Estimates, from a fitted model

# ML-estimated work function Φ [electron-volts]; ML-estimated thermal conductivity [W/(m K)]; ML-estimated Debye temperature [K]
Cu1.8S0.03Se0.97 | 5.1 1.57 200
Tb0.5TlBi0.5Se2 | 4.7 0.59 170
V2GeTe4 | 4.8 1.38 210
Sc0.3Zr0.7 | 3.7 15.1 290
Si0.02P0.98 | 4.7 11.1 320